Compound; Functional; Remark; Ideal work of separation [J/m²]
Pd₃Sn(100) (Pm3̄m) on top of ZrO₂(111̄) (P2₁/c), coincidence cell 2; ML-r2SCAN+rVV10; this method failed a lab check; 1.28
Li(110) (Im3̄m) on top of MgF₂(101) (P4₂/mnm); ML-r2SCAN+rVV10; this method failed a lab check; 0.66
Pnma ScAlO3(001) on P4/nmm AcOCl(001), fit 2; ML-r2SCAN+rVV10; this method failed a lab check; 0.61
Fm-3m KCl(110) on P-4m2 InGaAs2(100) [zincblende (110)]; ML-r2SCAN+rVV10; this method failed a lab check; 0.45